Q: What does ML-r2SCAN+rVV10 with HSE06 band edges give for Rh(111) on top of baddeleyite-type ZrO2(001)?
A: The n-type barrier height is 1.8 eV.

Q: What does ML-r2SCAN+U give for Au3Cd4YO12 (space group Im-3, cubic)?
A: The shear modulus μ is 45 GPa.

Task: estimate the ML-HSE06 result for a Sm-on-Bi substitution (SmBi) in BiZnBa2Sb (space group Cmc2_1, orthorhombic) (remark: further charges may be stable; 4f levels left out).
Answer: (+/0) CTL above the VBM 0.3 eV

Q: What does ML-r²SCAN give for Si0.64Y0.2La0.16O0.99N0.56 glass (remark: a learned potential made the glass)?
A: The estimated band gap including tail states is 3.4 eV.

Task: estimate the ML-HSE06 result for Cr7Al48Ti8Y (space group P4/mmm, tetragonal).
Answer: estimated energy band gap 0.0 eV

Task: estimate the ML-r2SCAN+U result for Ni6Rh2O9 (space group R-3c).
Answer: estimated energy band gap 1.9 eV

Q: What does ML-r2SCAN+rVV10 give for LiSc3Se4 (space group Ama2)?
A: The shear modulus μ is 47 GPa.

Q: What does ML-r2SCAN+rVV10 give for amorphous Sn62Ti24In14 oxide (remark: a learned potential made the glass)?
A: The modulus of elasticity in tension is 125 GPa.

Q: What does ML-r2SCAN with HSE06 band edges give for a film of Cr3Si on H-terminated diamond(001) (remark: this method failed a lab check)?
A: The n-type barrier height is 4.9 eV.

Task: estimate the ML-r2SCAN with HSE06 band edges result for an As monovacancy (VAs) in UBa2As3 (space group C2/m, monoclinic) (Δμ at the growth limit of lowest defect ΔH_f) (remark: further charges may be stable).
Answer: formation energy with the Fermi level at midgap 0.5 eV

Q: What does ML-HSE06 give for Ga2Cs3P3 (space group P2_1/m, monoclinic)?
A: The estimated energy band gap is 2.0 eV.

Task: estimate the ML-r2SCAN+rVV10 result for PaCrSr2S6 (space group P2_1/c, monoclinic).
Answer: E_form -1.9 eV/atom